The ML-estimated C12 characteristic of Al$_{0.63}$Pt$_{3.37}$ is 215 GPa.
The ML-estimated elastic stiffness constant C12 of Zn$_{2.7}$Mg$_{0.25}$Ga at room temperature is 61 GPa.